{"formula": "Ra3MnHf2O9", "sg": "P-3m1", "xc": "ML-r²SCAN+U", "estimated band gap [eV]": 2.40}
{"formula": "Rb3Na3Ir2C6N6", "sg": "P63/m", "xc": "ML-r2SCAN meta-GGA", "estimated band gap [eV]": 1.41}
{"formula": "SrLa9Bi8SeS", "sg": "Cm", "xc": "ML-r²SCAN+rVV10", "estimated band gap [eV]": 0.00}
{"formula": "LiCuSb", "sg": "F-43m", "xc": "ML-r2SCAN meta-GGA", "estimated band gap [eV]": 0.00}
{"formula": "RbCaPSe2S2", "sg": "P-1", "xc": "ML-r²SCAN+D4", "estimated band gap [eV]": 2.30}
{"formula": "Mg6Se5S", "sg": "Pcca", "xc": "ML-r2SCAN meta-GGA", "estimated band gap [eV]": 2.73}
{"formula": "TlAlSiO4", "sg": "P63", "xc": "ML-r2SCAN meta-GGA", "estimated band gap [eV]": 4.63}
{"formula": "MgZn2Cd12O15", "sg": "C222", "xc": "ML-r²SCAN+rVV10", "estimated band gap [eV]": 0.32}
{"formula": "Sc5Zr", "sg": "Amm2", "xc": "ML-r2SCAN meta-GGA", "estimated band gap [eV]": 0.00}
{"formula": "NbMo2O8F", "sg": "P21/m", "xc": "ML-r2SCAN meta-GGA", "estimated band gap [eV]": 2.59}
{"formula": "K2Ce2FeO6", "sg": "C2/m", "xc": "ML-r²SCAN+U", "estimated band gap [eV]": 1.42}
{"formula": "La3NiInS7", "sg": "P63", "xc": "ML-r²SCANh", "estimated band gap [eV]": 2.66}
{"formula": "Cs2RbTaO4", "sg": "P21", "xc": "ML-r²SCAN+rVV10", "estimated band gap [eV]": 4.22}
{"formula": "AuInGa", "sg": "P4/nmm", "xc": "ML-r2SCAN meta-GGA", "estimated band gap [eV]": 0.00}
{"formula": "Ta2AlC2", "sg": "C2/m", "xc": "ML-r2SCAN meta-GGA", "estimated band gap [eV]": 0.00}
{"formula": "BaSn2Cu", "sg": "I4/mmm", "xc": "ML-r2SCAN meta-GGA", "estimated band gap [eV]": 0.00}